Machine-learning estimates, not calculations

4H-SiC, migration of the manganese interstitial, neutral charge state; ML-DFT-HSE06; migration barrier 2.27 eV
α-Al2O3, pair made of beryllium on the aluminum site and beryllium on the aluminum site; surrogate DFT-HSE06; binding energy (positive if they attract) (Fermi level at the valence band's top) -0.02 eV
m-ZrO2, pair made of barium on the zirconium site and interstitial sodium; ML-DFT-HSE06; binding energy (positive if they attract) (Fermi level at mid-gap) 0.65 eV
BN (F-43m), O on N's site next to Sn on B's site; ML-estimated DFT-HSE06; binding energy (positive if they attract) (between neutral defects) 3.64 eV
HfO2 (Pca21, #29), pair made of tin on the hafnium site and strontium on the hafnium site; surrogate DFT-HSE06 (remark: shallow levels aren't counted); transition level above valence band (0/-2) 1.3 eV
diamond cubic Si (Fd-3m, #227), pair made of interstitial iron and interstitial hydrogen; estimated DFT-HSE06; binding energy (positive if they attract) (Fermi level at the conduction band's bottom) 1.11 eV
cubic In2O3, pair made of carbon on the indium site and interstitial nitrogen; ML-DFT-HSE06; binding energy (positive if they attract) (C_In(+1) + N_i(+1) → C_In–N_i(+2)) 1.75 eV
rhombohedral LaAlO3, migration of the nitrogen interstitial, 3+ charge state; ML-predicted DFT-r2SCAN; migration barrier 1.11 eV
bixbyite Sc2O3, migration of the vanadium interstitial, 5+ charge state; ML-predicted DFT-HSE06; migration barrier 2.04 eV
alpha-BeO, pair made of phosphorus on the oxygen site and interstitial chromium; ML-predicted DFT-HSE06 (remark: shallow levels aren't counted); transition level above valence band (0/-1) 6.89 eV
2H-MoS2 (P63/mmc, #194), pair made of interstitial chlorine and interstitial lithium; ML-DFT-HSE06; binding energy (positive if they attract) (Cl_i(0) + Li_i(+1) → Cl_i–Li_i(+1)) 0.24 eV
β-Ga2O3 (C2/m), interstitial C next to interstitial Cl; surrogate DFT-HSE06; binding energy (positive if they attract) (C_i(+2) + Cl_i(+1) → C_i–Cl_i(+3)) -0.23 eV
diamond-cubic Ge (Fd-3m, #227), pair made of a substitutional gallium atom and interstitial vanadium; surrogate DFT-HSE06 (remark: shallow levels aren't counted); transition level above valence band (+1/0) 0.56 eV
wurtzite ZnO (P63mc, #186), pair made of tin on the zinc site and tellurium on the oxygen site; estimated DFT-HSE06 (remark: shallow levels aren't counted); transition level above valence band (+2/+1) 2.38 eV
C (Fd-3m), interstitial H next to interstitial Na; estimated DFT-HSE06 (remark: shallow levels aren't counted); transition level above valence band (+1/0) 2.27 eV
ordered ferroelectric Hf0.5Zr0.5O2, migration of the tantalum interstitial, 3+ charge state; surrogate DFT-HSE06; migration barrier 2.4 eV